Ca2CuF3Pd4 [P-4m2] | ML-r2SCAN | plasma frequency 3.16 eV
La2Pt4GeC3 [P-4m2] | ML-r2SCAN | plasma frequency 4.00 eV
Ca2Pd2ZnAl [Ibam] | ML-r2SCAN | plasma frequency 4.55 eV
BaCoGe2P2Zr [Pmmm] | ML-r2SCAN+rVV10, from the Fermi surface | mean plasma frequency 3.18 eV
Al2Cu5Fe [P4/mmm] | ML-r2SCAN | plasma frequency 5.75 eV
Co3PdZn4 [P4/mmm] | ML-r2SCAN | plasma frequency 5.07 eV
C3In6NO2 [Pca2_1] | ML-r2SCAN | plasma frequency 3.03 eV
As2Mg [Imma] | ML-r2SCAN | plasma frequency 3.25 eV
PrRu2Si2 [P4/nmm] | ML-r2SCAN, from the Fermi surface | mean plasma frequency 3.99 eV
rock-salt PuSb | ML-r2SCAN+rVV10 | plasma frequency 1.65 eV
Hf5PdSn3 [Ima2] | ML-r2SCAN | plasma frequency 2.70 eV
AsHoSi [I-4m2] | ML-r2SCAN | plasma frequency 4.77 eV